According to ML-r2SCAN+rVV10, orthorhombic ordered GeSe<sub>0.75</sub>S<sub>0.25</sub>(001) surface in Pmn2<sub>1</sub>, orthorhombic has a valence band maximum below the vacuum level of 4.76 eV.
According to ML-r2SCAN, the (010) face of orthorhombic titanium orthosilicate (TiSiO<sub>4</sub>) in Cmmm, orthorhombic has a valence band maximum below the vacuum level of 7.75 eV.
At the ML-r2SCAN+U level, the (10-14) face of rhombohedral samarium oxide (Sm<sub>2</sub>O<sub>3</sub>) in R-3, rhombohedral (remark: 4f levels left out) shows a valence band maximum below the vacuum level of 4.90 eV.
According to ML-r2SCAN, the (11-23) surface of Ra2Hf7O16 in R-3 has a valence band maximum below the vacuum level of 6.10 eV.
According to ML-r2SCAN, tetragonal CaO<sub>4</sub>SrTi(110) surface in I4mm, tetragonal has a valence band maximum below the vacuum level of 6.00 eV.
According to ML-r2SCAN, hexagonal As<sub>4</sub>BrO<sub>6</sub>Tl(11-21) surface in P6/mmm, hexagonal has a valence band maximum below the vacuum level of 5.98 eV.
At the ML-r2SCAN level, orthorhombic AsCaS<sub>6</sub>Ta(310) surface in Pna2<sub>1</sub>, orthorhombic shows a valence band maximum below the vacuum level of 5.85 eV.
At the ML-r2SCAN level, triclinic CrLa<sub>17</sub>O<sub>36</sub>Sn<sub>6</sub>(001) surface in P1, triclinic shows a valence band maximum below the vacuum level of 3.72 eV.
According to ML-r2SCAN+U+rVV10, tetragonal Ba<sub>2</sub>InO<sub>6</sub>W(103) surface in I4/mmm, tetragonal has a valence band maximum below the vacuum level of 3.99 eV.
According to ML-r2SCAN, trigonal MgO<sub>6</sub>SiTe(0001) surface in P-31c, trigonal has a valence band maximum below the vacuum level of 6.72 eV.
At the ML-r2SCAN+rVV10 level, the (001) surface of TiInGaSnBi2S10 in P-1 shows a valence band maximum below the vacuum level of 6.28 eV.
According to ML-r2SCAN+rVV10, trigonal Ba<sub>5</sub>Bi<sub>2</sub>S<sub>8</sub>(01-12) surface in P-3m1, trigonal has a valence band maximum below the vacuum level of 4.33 eV.
According to ML-r2SCAN, triclinic AlGaO<sub>3</sub>(01-2) surface in P1, triclinic has a valence band maximum below the vacuum level of 7.17 eV.
According to ML-r2SCAN, tetragonal Mo<sub>2</sub>S<sub>8</sub>Zr(101) surface in P-4, tetragonal has a valence band maximum below the vacuum level of 5.81 eV.
At the ML-r2SCAN level, monoclinic Br<sub>3</sub>CaH<sub>4</sub>N(001) surface in P2<sub>1</sub>, monoclinic shows a valence band maximum below the vacuum level of 7.12 eV.
According to ML-r2SCAN+rVV10, triclinic AlPS<sub>2</sub>Se<sub>2</sub>(101) surface in P1, triclinic has a valence band maximum below the vacuum level of 6.20 eV.
At the ML-r2SCAN+rVV10 level, the (001) surface of Ba2SeS in P21/m shows a valence band maximum below the vacuum level of 4.31 eV.
At the ML-r2SCAN level, the (001) surface of AlHfTaN4 in P4122 shows a valence band maximum below the vacuum level of 4.91 eV.
At the ML-r2SCAN level, monoclinic AsFeO<sub>5</sub>Sr(201) surface in C2/c, monoclinic shows a valence band maximum below the vacuum level of 5.56 eV.
According to ML-r2SCAN, the (101) surface of K2CdGeTe4 in I-42m has a valence band maximum below the vacuum level of 4.46 eV.
At the ML-r2SCAN level, monoclinic GeLaMnO<sub>5</sub>(11-1) surface in C2/c, monoclinic shows a valence band maximum below the vacuum level of 5.30 eV.
According to ML-r2SCAN, monoclinic Cl<sub>18</sub>Cs<sub>2</sub>Gd<sub>3</sub>Na<sub>6</sub>Rb(001) surface in P2<sub>1</sub>, monoclinic has a valence band maximum below the vacuum level of 6.78 eV.
According to ML-r2SCAN, the (2-10) surface of Li7MnInGeSe8 in P1 has a valence band maximum below the vacuum level of 5.41 eV.
At the ML-r2SCAN level, rhombohedral Al<sub>3</sub>Li<sub>2</sub>O<sub>8</sub>Sb(0001) surface in R-3m, rhombohedral shows a valence band maximum below the vacuum level of 5.21 eV.